Neural-network predictions:

Within ML-PBEsol, Fe₆GaGe (P4/mmm) is found to have a phonon-limited resistivity at 300 K of 19.7 μΩ cm.
Mg₈BeN₆ (P6₃/mcm) was studied in ML-r²SCAN, where its mean lattice thermal conductivity with one isotope of each element at 300 K by the Boltzmann equation in r2SCAN equals 8.8 W/(m K).
Within ML-r²SCAN, the (100) face of Na₂Li₂B₂O₅ (Cmcm) (from the bulk band edges) is found to have an ionization energy of 5.53 eV.
Within ML-HSE06, AlGa₂BAu₂S₇ (I4̄) is found to have an estimated band gap of 2.48 eV.
ErRh2B2Os (P-62m) was studied in ML-r²SCAN (remark: 4f levels left out), where its estimated band gap equals 0.00 eV.
Within ML-r²SCAN, the (101) face of YOF (yttrium oxyfluoride) (P4₁2₁2) is found to have an ionization energy of 6.29 eV.
Ta10Ga6B (P2/m) was studied in ML-PBEsol, where its bulk modulus equals 200 GPa.
Pm-3n V3Sn(100) on P42/mnm SnO2(100) was studied in ML-r2SCAN+rVV10 (remark: this method failed a lab check), where its work of separation equals 3.80 J/m².
The (20-1) surface of HfCu2Au8 (C2/m) was studied in ML-r²SCAN, where its surface energy equals 1.10 J/m2.
BaZrF6 (R-3) was studied in ML-r2SCAN and HSE06, where its electronic permittivity equals 2.30.
Au at infinite dilution in fcc copper was studied in ML-r²SCAN, where its heat of solution from its element equals 0.11 eV.
Within ML-G0W0 with spin-orbit coupling, (N₂H₅)(BF₄) (C2/c) is found to have an estimated band gap of 10.99 eV.
Within ML-r2SCAN+rVV10, a-Al₁₃.₅Si₁₁Hf₁₁O₆₄.₄ (remark: a learned potential made the glass) is found to have a formation energy of -3.27 eV/atom.
a-HfSiO₄ covered by crystalline Cr₃Pt was studied in ML-r²SCAN (remark: a learned potential made the glass; this method failed a lab check), where its effective work function equals 4.58 eV.
Within ML-r²SCAN, the (213̄1) face of La₃AgSiS₇ (P6₃) (from the bulk band edges) is found to have an ionization energy of 5.57 eV.
the In₀.₂₅Ga₀.₇₅As/In₀.₃₁₂₅Al₀.₆₈₇₅As₀.₉₃₇₅P₀.₀₆₂₅ heterojunction on a (001) GaAs substrate was studied in ML-HSE06 + SOC (remark: this method failed a lab check), where its hole barrier from the first layer into the second equals 0.37 eV.